Machine-learning estimates, not calculations

## 2H-tungsten diselenide in No. 194, pair made of a Nb-for-W substitution and an As-for-W substitution
ML-DFT-HSE06 results
binding energy (positive if they attract) (between neutral defects): 0.51 eV

## hafnon (hafnium silicate), pair made of a Zr-for-Hf substitution and a S-for-O substitution
ML-estimated DFT-HSE06 results
binding energy (positive if they attract) (S_O(0) + Zr_Hf(0) → S_O–Zr_Hf(0)): 0.08 eV